Surrogate-model predictions

## α-Al2O3, Na substituting for Al paired with substitutional Sn on the Al sublattice
ML-estimated HSE06 results
binding energy (positive if they attract) (Fermi level at mid-gap): 1.12 eV

## SiC (space group P63mc), Au hopping via vacancies, 4H, on Si's site, paired with a vacancy of Si, charge +1
ML-predicted r2SCAN results
migration enthalpy: 3.93 eV

## monoclinic HfO2 (space group P21/c), Hf_O substitutional defect in the first coordination shell of substitutional In on the Hf site
ML-estimated HSE06 results
remark: shallow levels aren't counted
transition level above valence band (+5/+3): 2.33 eV

## m-ZrO2, B on Zr's site next to interstitial O
ML-estimated HSE06 results
remark: shallow levels aren't counted
transition level above valence band (0/-1): 1.66 eV